Rough figures, taken from calculations and perturbed at random

tungstenite (tungsten(IV) sulfide) (space group P63/mmc, #194), pair made of a missing W atom and Nb on the W site by approximate HSE06 (remark: Nb_W–v_W(-3) may not be converged; v_W(-3) may not be converged) -> binding energy (positive if they attract) (Fermi level at the conduction band's bottom) -0.83 eV
indium gallium zinc oxide (InGaZnO4) (space group P2/m, #10), pair made of a missing In atom and Si on the Ga site, alloy with ordered site occupancy by approximate HSE06 (remark: Si_Ga–v_In(+2) can rearrange into a lower defect; the host may rearrange around Si_Ga–v_In(+2); a lower state of Si_Ga–v_In(+2) may be missing; Si_Ga–v_In(+1) can rearrange into a lower defect; the host may rearrange around Si_Ga–v_In(+1); Si_Ga–v_In can rearrange into a lower defect) -> transition level above valence band (+2/+1) 0.45 eV
rhombohedral lanthanum aluminium oxide, pair made of a missing La atom and Mg on the Al site by approximate HSE06 (remark: the host may rearrange around Mg_Al–v_La(+1); a lower state of Mg_Al–v_La(+1) may be missing) -> binding energy (positive if they attract) (Mg_Al(0) + v_La(+1) → Mg_Al–v_La(+1)) 1.6 eV
bulk 2H-tungsten(IV) selenide (space group P63/mmc, #194), interstitial Ni diffusion, q=0 by approximate r²SCAN -> migration barrier (within the (0 0 1) plane) 1.28 eV